BaSb2O6 (barium antimonate) [#55], (010) slab
functional: an ML model of the study of adsorption in HSE06+D4 (starting from r2SCAN's structures)
HSE06-D4 adsorption energy of OH: 2.0 eV

V5S2 [C2/c], (110) surface
functional: ML-BEEF-vdW, on RPBE's structures
adsorption energy ΔE_H calculated with the BEEF-vdW functional: -0.7 eV

FeAs (iron arsenide) [#62], (001) slab
functional: ML-BEEF-vdW, on RPBE's structures
adsorption energy ΔE_C calculated with the BEEF-vdW functional: 2.6 eV

SiNi9(10-10) surface [#186]
functional: ML-RPBE
ΔE_H (RPBE): -0.5 eV

RhCr3Ge4 [P21/m], (001) surface
functional: ML-RPBE
ΔE_H (RPBE): -0.2 eV

CaNbO3(100) surface [#221]
functional: an ML model of the study of adsorption in HSE06 (starting from r2SCAN's structures)
H adsorption energy (HSE06): -0.5 eV

Lu5In5Cu3Pd3(11-20) surface [#193]
functional: ML-RPBE
ΔE_O (RPBE): -2.3 eV

Mo26Sb [Im-3m], (110) surface
functional: ML-RPBE
ΔE_H (RPBE): -0.7 eV